Neural-network predictions for known or invented materials (not calculations).

crystal	space group	method	reflectance (633 nm) [%]
Co3 La3 Zn1	Cmcm	ML-r2SCAN	60.1
Cr2 Fe1 Ru1	Fm-3m	ML-r2SCAN	62.6
Bi3 Mn1 Pd4 Sr2	P-4m2	ML-r²SCAN+rVV10	50.9
Au1 Fe1 Ge4 Rh7 Y7	F-43m	ML-r2SCAN	49.8
YSc2Co9Ni2Ge4	Pmma	ML-r2SCAN	57.0
Au1 Ba1 Ga1 Ge2	I-4m2	ML-r2SCAN	55.2
Ni1 P1 Zr1	Pm-3m	ML-r2SCAN	44.8
Al4 Ho3 Ni2	C2/m	ML-r2SCAN	56.6
Au3 O12 Y4	Im-3	ML-r2SCAN	16.0
Ag6 In6 La3 Pb1 Yb1	Cmmm	ML-r2SCAN	59.4
BiAuTe	C2/m	ML-r2SCAN	65.4
As2 Ir4 N2 P1	P4/mbm	ML-r2SCAN	44.3
Cu2Ge	P-62m	ML-r2SCAN	63.3
Ca12 Ga6 Sn1	Im-3	ML-r2SCAN	55.4
Hf12 N10 O5	I4/m	ML-r2SCAN	67.7
Fe14 Ir1 Pu7	P6_3/mmc	ML-r2SCAN	59.4
Au1 Ca1 Ni1 Pa1 Pt1 Si4	P4/mmm	ML-r2SCAN	48.2
Nb4 Pd1 Ta4	I4/mmm	ML-r2SCAN	64.7
Al3 Hf2 Sc3	Immm	ML-r2SCAN	57.6
La2Rh3PdP4	P-4m2	ML-r2SCAN	42.6
Pt3 Zn4 Zr4	I4/mmm	ML-r2SCAN	57.5
Ga2 La5 Sn5	C2/m	ML-r2SCAN	51.7
In5 Ni1 Y3	P-62m	ML-r2SCAN	52.0
Al1 Mg2 Pt3	R-3m	ML-r2SCAN	61.3
Al3 Ni2 Pt1	P6_3/mmc	ML-r2SCAN	48.9
Pd5 S1 Sb1	P4/mmm	ML-r2SCAN	54.6
Ba1 Ga2 Pd3	P6/mmm	ML-r2SCAN	63.9
As8 Au6 Mg1 Pt4 Zn3	P-3m1	ML-r2SCAN	53.0
Ag1 Nb4 Ni4	I4/mmm	ML-r2SCAN	58.9
Bi7 In1 Zn5	Imm2	ML-r2SCAN	70.0
Ge1 Ti1 W1	P2_1/c	ML-r2SCAN	53.5
Mn2 N4 Y1	Fmm2	ML-r2SCAN	38.1